Estimated by a model fitted to DFT

CSi in F-43m, no. 216, migration of the phosphorus interstitial, 3C, q=+1 | ML-estimated hybrid DFT (HSE06) | migration barrier: 2.02 eV
β-N4Si3 in P63/m, no. 176, carbon-for-nitrogen substitution complexed with a sodium-for-silicon substitution | estimated hybrid DFT (HSE06) (remark: shallow levels aren't counted) | (+2/+1) charge transition level above the VBM: 0.62 eV
ordered Hf0.5Zr0.5O2 in Pc, no. 7, sodium-for-hafnium substitution complexed with a scandium-for-zirconium substitution, alloy with ordered site occupancy | ML-hybrid DFT (HSE06) (remark: shallow levels aren't counted) | (−2/−4) charge transition level above the VBM: 1.82 eV
NiSi in Pnma, no. 62, diffusion of the W_{Ni}-V_{Ni} complex, orthorhombic | ML-predicted DFT (r2SCAN) | migration barrier: 2.68 eV
c-In2O3, phosphorus-for-oxygen substitution complexed with a nitrogen interstitial | ML-hybrid DFT (HSE06) | complex binding energy for neutral defects (positive means attraction): 1.59 eV
corundum (Al2O3), oxygen vacancy complexed with a lithium interstitial | ML-hybrid DFT (HSE06) | complex binding energy for (V_{O}–Li_{i})^-3 formed from V_{O}^-2 + Li_{i}^-1 (positive means attraction): 2.14 eV
HfSiO4 in I41/amd, vacancy of Hf next to interstitial Cl | ML-estimated hybrid DFT (HSE06) | complex binding energy for neutral defects (positive means attraction): 5.6 eV
alpha-OSn in P4/nmm, no. 129, chlorine-for-oxygen substitution complexed with an indium-for-tin substitution | surrogate hybrid DFT (HSE06) | complex binding energy for EF at the CBM (positive means attraction): 0.36 eV
wurtzite GaN in P63mc, no. 186, tin-for-gallium substitution complexed with a cobalt interstitial | estimated hybrid DFT (HSE06) | complex binding energy for neutral defects (positive means attraction): -0.2 eV
zinc-blende GaSb in F-43m, no. 216, indium-for-gallium substitution complexed with a vanadium interstitial | estimated hybrid DFT (HSE06) (remark: shallow levels aren't counted) | (+1/0) charge transition level above the VBM: 0.63 eV
zinc-blende Si0.5Ge0.5 in F-43m, no. 216, silicon vacancy complexed with a carbon interstitial, alloy with ordered site occupancy | surrogate hybrid DFT (HSE06) (remark: shallow levels aren't counted) | (−1/−2) charge transition level above the VBM: 0.83 eV
cubic diamond (C), beryllium substitutional complexed with a nickel interstitial | ML-estimated hybrid DFT (HSE06) (remark: shallow levels aren't counted) | (+1/0) charge transition level below the CBM: 4.41 eV
2H-S2W, silicon-for-sulfur substitution complexed with a hydrogen interstitial | estimated hybrid DFT (HSE06) | complex binding energy for (Si_{S}–H_{i})^-1 formed from Si_{S}^-1 + H_{i}^0 (positive means attraction): 2.41 eV
2H-WSe2 in P63/mmc, Ga on W's site next to Ti on W's site | surrogate hybrid DFT (HSE06) | complex binding energy for neutral defects (positive means attraction): 0.47 eV
cubic AsGa, manganese-for-gallium substitution complexed with a sulfur-for-arsenic substitution | ML-hybrid DFT (HSE06) | complex binding energy for EF at midgap (positive means attraction): 0.69 eV
diamond cubic Si, silver substitutional complexed with a boron substitutional | ML-estimated hybrid DFT (HSE06) (remark: shallow levels aren't counted) | (0/−1) charge transition level above the VBM: 0.54 eV
monoclinic O2Zr in P21/c, no. 14, barium-for-zirconium substitution complexed with a lithium interstitial | ML-estimated hybrid DFT (HSE06) | complex binding energy for (Ba_{Zr}–Li_{i})^+1 formed from Ba_{Zr}^0 + Li_{i}^+1 (positive means attraction): 0.39 eV
ZrSiO4 in I41/amd, Ba on Zr's site next to Na on Zr's site | ML-hybrid DFT (HSE06) | complex binding energy for neutral defects (positive means attraction): 1.41 eV
bixbyite O3Y2, fluorine-for-oxygen substitution complexed with a carbon interstitial | surrogate hybrid DFT (HSE06) (remark: shallow levels aren't counted) | (+1/0) charge transition level below the CBM: 2.37 eV
alpha-quartz SiO2 in P3221, vacancy of O next to interstitial Li | ML-estimated hybrid DFT (HSE06) (remark: shallow levels aren't counted) | (0/−1) charge transition level below the CBM: 1.15 eV
MgO in Fm-3m, no. 225, migration of the phosphorus interstitial, rock-salt, q=+5 | ML-estimated hybrid DFT (HSE06) | migration barrier: 3.17 eV
HfO2 in Pca21, no. 29, lutetium-for-hafnium substitution complexed with an iron interstitial | ML-predicted hybrid DFT (HSE06) (remark: shallow levels aren't counted) | (0/−1) charge transition level above the VBM: 3.83 eV
LiO3Ta in R3c, no. 161, migration of the arsenic interstitial, rhombohedral, q=+3 | ML-estimated hybrid DFT (HSE06) | migration barrier: 1.84 eV
wurtzite AlN, sodium-for-aluminum substitution complexed with an oxygen-for-nitrogen substitution | estimated hybrid DFT (HSE06) | complex binding energy for (Na_{Al}–O_{N})^-1 formed from Na_{Al}^-2 + O_{N}^+1 (positive means attraction): 2.22 eV
CuAu-I ordered In0.5Ga0.5As in P-4m2, no. 115, tin-for-gallium substitution complexed with the indium vacancy, alloy with ordered site occupancy | ML-estimated hybrid DFT (HSE06) (remark: shallow levels aren't counted) | (−1/−2) charge transition level above the VBM: 0.52 eV
zinc-blende InP in F-43m, F on P's site next to interstitial Mn | ML-hybrid DFT (HSE06) (remark: shallow levels aren't counted) | (+2/+1) charge transition level above the VBM: 0.48 eV
CdTe in F-43m, no. 216, migration of the chromium interstitial, zinc-blende, q=+1 | estimated DFT (r2SCAN) | migration barrier: 0.52 eV
zinc-blende BN, zinc-for-boron substitution complexed with the boron vacancy | ML-hybrid DFT (HSE06) (remark: shallow levels aren't counted) | (0/−1) charge transition level above the VBM: 1.73 eV
hexagonal La2O3 in P-3m1, no. 164, iron-for-lanthanum substitution complexed with a silicon-for-oxygen substitution | surrogate hybrid DFT (HSE06) | complex binding energy for neutral defects (positive means attraction): 2.19 eV
2H-MoS2, silver-for-molybdenum substitution complexed with a nitrogen interstitial | ML-hybrid DFT (HSE06) | complex binding energy for (Ag_{Mo}–N_{i})^-1 formed from Ag_{Mo}^-1 + N_{i}^0 (positive means attraction): 1.18 eV
Cu2O in Pn-3m, Cd on Cu's site next to a vacancy of O | estimated hybrid DFT (HSE06) | complex binding energy for EF at the CBM (positive means attraction): 0.57 eV
β-Ga2O3 in C2/m, Lu on Ga's site next to Si on Ga's site | ML-estimated hybrid DFT (HSE06) | complex binding energy for (Lu_{Ga}–Si_{Ga})^+1 formed from Lu_{Ga}^0 + Si_{Ga}^+1 (positive means attraction): 0.08 eV